Predictions of a model fitted to DFT:

The (031) surface of Sr2AgAl (space group Amm2) was studied in ML-r2SCAN, where its E_surf equals 0.56 J/m2.

Within ML-r2SCAN, the (010) surface of V2TaIn (space group Cm) is found to have an E_surf of 1.98 J/m2.

The (130) surface of Mg3Be8Cd3Te14 (space group Cmcm) was studied in ML-r2SCAN, where its E_surf equals 0.35 J/m2.

Within ML-r2SCAN, the (0001) surface of Sr2IrIn6 (space group P-3m1) is found to have an E_surf of 0.68 J/m2.

The (110) surface of TlCuSc2S4 (space group P2/m) was studied in ML-r²SCAN+rVV10, where its E_surf equals 0.58 J/m2.

The (211) surface of Ag3PSe4 (space group I-42m) was studied in ML-r2SCAN, where its E_surf equals 0.23 J/m2.

Within ML-r2SCAN, the (121) surface of orthorhombic ruthenium sesquisilicide is found to have an E_surf of 2.05 J/m2.

Within ML-r²SCAN+rVV10, the (010) surface of Hg2CdS3 (space group Cmc21) is found to have an E_surf of 0.37 J/m2.

The (001) surface of NaMnAs (space group P4/nmm) was studied in ML-r2SCAN, where its E_surf equals 0.25 J/m2.

The (102) surface of Mg2SnHfN4 (space group I-42m) was studied in ML-r2SCAN, where its E_surf equals 1.92 J/m2.

Within ML-r2SCAN, the (211) surface of LiEu2(CN2)I3 (space group Fd-3m) is found to have an E_surf of 0.35 J/m2.

Within ML-r2SCAN, the (0001) surface of BaZr4(AsO4)6 (space group R-3) is found to have an E_surf of 0.71 J/m2.

Within ML-r2SCAN, the (110) surface of IrHgSc3 (space group Pm-3m) is found to have an E_surf of 1.30 J/m2.

Within ML-r2SCAN, the (001) surface of TlWAsO6 (space group P1) is found to have an E_surf of 0.23 J/m2.

The (101) surface of NiPd2Te2 (space group Ibam) was studied in ML-r²SCAN+rVV10, where its E_surf equals 0.71 J/m2.

The (100) surface of Zr3P6O17F8 (space group P21/m) was studied in ML-r²SCAN+rVV10, where its E_surf equals 0.14 J/m2.

Within ML-r²SCAN+rVV10, the (20-1) surface of zinc aluminum selenide (space group C2/m) is found to have an E_surf of 0.28 J/m2.

Within ML-r2SCAN, the (010) surface of WRe3N (space group Pmm2) is found to have an E_surf of 2.39 J/m2.

Within ML-r²SCAN+rVV10, the (10-14) surface of ZrSnSe3 (space group R-3) is found to have an E_surf of 0.35 J/m2.

The (210) surface of Mg6Zr9C16 (space group P-42m) was studied in ML-r2SCAN, where its E_surf equals 1.67 J/m2.

Within ML-r2SCAN, the (101) surface of Zr3Ge (space group I-4) is found to have an E_surf of 1.79 J/m2.

Within ML-r2SCAN, the (212) surface of NbMnNi2 (space group P4/mmm) is found to have an E_surf of 2.41 J/m2.

Within ML-r2SCAN, the (133) surface of TiCo2Pt5 (space group Cmmm) is found to have an E_surf of 2.00 J/m2.

The (2-1-11) surface of Ti4Zn3Al (space group P-31m) was studied in ML-r2SCAN, where its E_surf equals 1.84 J/m2.

The (010) surface of GaZr2TaO8 (space group Pc) was studied in ML-r2SCAN, where its E_surf equals 1.35 J/m2.

The (10-10) surface of GdICl (space group P63mc) was studied in ML-r²SCAN+rVV10, where its E_surf equals 0.32 J/m2.

Within ML-r²SCAN+rVV10, the (010) surface of C24H20O2N8Te16 (space group P-1) is found to have an E_surf of 0.17 J/m2.

The (110) surface of CdSnAsP (space group I-42d) was studied in ML-r2SCAN, where its E_surf equals 0.64 J/m2.

Within ML-r2SCAN, the (104) surface of LuIn2ScSe2S2 (space group P-1) is found to have an E_surf of 0.30 J/m2.

The (111) surface of LaMo8O8 (space group Fm-3m) was studied in ML-PBEsol, where its E_surf equals 1.65 J/m2.

Within ML-r2SCAN, the (10-10) surface of Li2Zn (space group P-3m1) is found to have an E_surf of 0.66 J/m2.

Within ML-r2SCAN, the (131) surface of HfScPt8Rh2 (space group C2/m) is found to have an E_surf of 1.89 J/m2.